Estimates, from a fitted model

# ML-estimated Poisson ratio; ML-estimated linear thermal expansivity [10⁻⁶/K]; ML-estimated bulk modulus K [GPa]; ML-estimated formation enthalpy [eV/at.]; ML-estimated volume per atom [Å³]
Li3Ga3Sb4, 0.29 18.2 39.0 -0.38 23.5
SrLiPO4, 0.27 14.6 73 -3.06 12.35